Estimates for ideal, clean interfaces

Within surrogate r2SCAN+rVV10, Sc3InN (110) on a V8N (110) substrate is found to have a work of separation of 3.4 J/m^2. Within surrogate r2SCAN+rVV10, the rock salt-type KBr (001)/CoAl (110) interface (remark: this method failed a lab check: a work of adhesion's change between two substrates) is found to have a work of separation of 0.3 J/m^2. Nb3B2 (100) on a K2MgH4 (001) substrate was studied in surrogate r2SCAN+rVV10 (remark: this method failed a lab check: work of separation), where its work of separation equals 0.8 J/m^2. Within surrogate r2SCAN+rVV10, TiSi (210) on a NbTe2 (20-1) substrate is found to have a work of separation of 0.8 J/m^2. Within surrogate r2SCAN+rVV10, Nb3Au (100) on a BaZnOS (010) substrate (remark: this method failed a lab check: work of separation) is found to have a work of separation of 1.2 J/m^2. CuAl2 (110) on a Sc3InN (111) substrate was studied in surrogate r2SCAN+rVV10, where its work of separation equals 2.6 J/m^2. SnNb2O6 (100) on a RbO (011) substrate was studied in surrogate r2SCAN+rVV10, where its work of separation equals 0.5 J/m^2. Within surrogate r2SCAN+rVV10, FeAl6 (100) on a TaRuSb (110) substrate (remark: this method failed a lab check: work of separation) is found to have a work of separation of 3 J/m^2. Within surrogate r2SCAN+rVV10, Im-3m W(111) on P6/mmm FeSn(10-10) is found to have a work of separation of 3.7 J/m^2. Within surrogate r2SCAN+rVV10, Ti (10-10) on a Co2FeAl (100) substrate is found to have a work of separation of 5.5 J/m^2. Within surrogate r2SCAN+rVV10, HfSi2 (001) on a TiAl3 (001) substrate is found to have a work of separation of 3.2 J/m^2. TaSb2 (001) on a LaH2 (111) substrate was studied in surrogate r2SCAN+rVV10, where its work of separation equals 2.1 J/m^2. SrAg5 (0001) on a CaS (100) substrate was studied in surrogate r2SCAN+rVV10 (remark: this method failed a lab check: work of separation), where its work of separation equals 0.7 J/m^2. Within surrogate r2SCAN+rVV10, R-3m NaInS2(10-14) on P-4m2 Si3Ge(112) [diamond structure (110)] is found to have a work of separation of 0.8 J/m^2. TaAs2 (20-1) on a CsPbF3 (100) substrate was studied in surrogate r2SCAN+rVV10 (remark: this method failed a lab check: work of separation), where its work of separation equals 0.5 J/m^2. Within surrogate r2SCAN+rVV10, the rock salt-type VC (001)/Cd (0001) interface (remark: this method has passed no lab check, and failed one on pairs that react) is found to have a work of separation of 1 J/m^2. Within surrogate r2SCAN+rVV10, Fm-3m Rh2P(100) on P4mm BaTiO3(100) (remark: this method failed a lab check: work of separation) is found to have a work of separation of 3.2 J/m^2. TiTe2 (0001) on a cubic NbN (100) substrate was studied in surrogate r2SCAN+rVV10, where its work of separation equals 1.2 J/m^2. Ti3AlC (100) on a MoSe2 (0001) substrate was studied in surrogate r2SCAN+rVV10 (remark: this method failed a lab check: work of separation), where its work of separation equals 1 J/m^2. Within surrogate r2SCAN+rVV10, CuAlS2 (101) on a TbN (100) substrate is found to have a work of separation of 0.9 J/m^2. Gd3NbO7 (010) on a t-ZrO2 (001) substrate was studied in surrogate r2SCAN+rVV10, where its work of separation equals 1.4 J/m^2. Within surrogate r2SCAN+rVV10, ZrTe (10-11) on a Sr2Si (100) substrate (remark: this method failed a lab check: work of separation) is found to have a work of separation of 1.1 J/m^2. Within surrogate r2SCAN+rVV10, Ta (110) on a MgAl2Se4 (0001) substrate (remark: this method failed a lab check: work of separation) is found to have a work of separation of 0.9 J/m^2. Fd-3m Pd13Te3(100) on P4/mmm FePt(001) was studied in surrogate r2SCAN+rVV10, where its work of separation equals 3.9 J/m^2. Within surrogate r2SCAN+rVV10, La2O2Te (103) on a cubic GeTe (110) substrate is found to have a work of separation of 0.5 J/m^2. Ti3InN (110) on a BaSnO3 (100) substrate was studied in surrogate r2SCAN+rVV10 (remark: this method failed a lab check: work of separation), where its work of separation equals 3.7 J/m^2. KTaO3 (110) on a KI (110) substrate was studied in surrogate r2SCAN+rVV10, where its work of separation equals 0.6 J/m^2. Pt (110) on a TiS2 (0001) substrate was studied in surrogate r2SCAN+rVV10 (remark: this method failed a lab check: work of separation), where its work of separation equals 1.7 J/m^2. PdSb2 (111) on a TiSe2 (0001) substrate was studied in surrogate r2SCAN+rVV10, where its work of separation equals 0.9 J/m^2. tetragonal YSi2 (101) on a TiIr3 (110) substrate was studied in surrogate r2SCAN+rVV10, where its work of separation equals 4.9 J/m^2. Within surrogate r2SCAN+rVV10, the spinel-type ZnAl2O4 (001)/Cd (0001) interface (remark: this method failed a lab check: a work of adhesion's change between two substrates) is found to have a work of separation of 0.5 J/m^2. Within surrogate r2SCAN+rVV10, Ta5B6 (010) on a BaHBr (001) substrate (remark: this method failed a lab check: work of separation) is found to have a work of separation of 0.6 J/m^2.